# Properties predicted by machine learning for known or invented materials (not simulated directly)

barium yttrium gold telluride (BaYAuTe3) (No. 63), interstitial hydrogen by an ML model of the study of a defect (r²SCAN+rVV10, against HSE06's band edges) (remark: further charges may be stable) => defect's formation energy in mid-gap, under the growth that favours it 1.89 eV
H13C14SN5O5 (No. 2) by ML-r2SCAN meta-GGA => electronic permittivity by r2SCAN 3.16
Cd in Co at 550 K by ML-r2SCAN meta-GGA => free energy of segregation to grain boundaries -0.68 eV
ZrRuFeGa (F-43m) by ML-r2SCAN meta-GGA (remark: without LO-TO splitting) => highest zone-center phonon frequency 235 cm⁻¹
NaMg9Ge8Te18(010) surface (No. 65) by ML-r2SCAN meta-GGA => surface energy 0.22 J/m²
amorphous silicon gallium aluminum oxide (Ga/(Si+Ga+Al) = 0.16, Al/(Si+Ga+Al) = 0.16) by ML-r2SCAN meta-GGA (remark: a learned potential made the glass) => static dielectric constant 4.93
Sr3C4Te(20-1) surface (No. 12) by ML-r²SCAN+rVV10 => surface energy 0.47 J/m²
tungsten (No. 229), Ga as a dilute alloying solute by ML-r2SCAN meta-GGA => heat of solution from its element 0.75 eV